Machine-learning estimates, not calculations

At the ML-predicted HSE06 level, a complex of a F atom occupying an O site and Na on the Si site in Si2N2O (space group Cmc21) shows a pair binding energy at total charge -1 of 3.43 eV.

At the ML-predicted HSE06 level, the N vacancy next to a Si vacancy in β-Si3N4 (space group P63/m) shows a stabilization energy of the pair in v_N(-1) + v_Si(-2) → v_N–v_Si(-3) of 4.66 eV.